# Learned estimates of DFT results for real and hypothetical materials (not first-principles results)

With ML-r2SCAN+rVV10 with HSE06 band edges, we obtain for a P4̄m2 InGaSb₂(001) [zincblende (100)]/I4̄2d AgGaS₂(101) heterostructure a valence band discontinuity ΔEv (positive if higher in InGaSb₂) of 1.49 eV.
With ML-r2SCAN+rVV10 with HSE06 band edges, we obtain for a Pm3̄m TlCl(110)/Fm3̄m Rb₂TeCl₆(100) heterostructure a valence band discontinuity ΔEv (positive if higher in TlCl) of 0.37 eV.